1. Al4C3 (R-3m), Zn_Al, in the growth that favours it most: ML-r2SCAN with HSE06 band edges (remark: further charges may be stable) defect formation enthalpy with the Fermi energy at midgap 1.21 eV
2. AlIn3S6 (R3), N_S, in the growth that favours it most: ML-r2SCAN with HSE06 band edges (remark: further charges may be stable) defect formation enthalpy with the Fermi energy at midgap 2.68 eV
3. Zn2TeS (Cm), N_Te, in the growth that favours it most: ML-r2SCAN with HSE06 band edges (remark: further charges may be stable) defect formation enthalpy with the Fermi energy at midgap 1.53 eV
4. Zr2NiO5 (P2_1/c), V_O, in the growth that favours it most: ML-r2SCAN with HSE06 band edges (remark: further charges may be stable) defect formation enthalpy with the Fermi energy at midgap 1.38 eV
5. ZnSn2O5 (Cmcm), interstitial Br, in the growth that favours it most: ML-r2SCAN with HSE06 band edges (remark: further charges may be stable) defect formation enthalpy with the Fermi energy at midgap 3.69 eV
6. AlGaCa2O5 (Ima2), V_Al, in the growth that favours it most: ML-r2SCAN with HSE06 band edges (remark: further charges may be stable) defect formation enthalpy with the Fermi energy at midgap 1.87 eV
7. Y4Te2SeS3 (C2/m), Se_i, in the growth that favours it most: ML-r2SCAN+rVV10 with HSE06 band edges (remark: further charges may be stable) defect formation enthalpy with the Fermi energy at midgap 1.46 eV
8. LaSmAl2O6 (Pmn21), La on Al's site, in the growth that favours it most: ML-r2SCAN+rVV10 with HSE06 band edges (remark: further charges may be stable) defect formation enthalpy with the Fermi energy at midgap 4.57 eV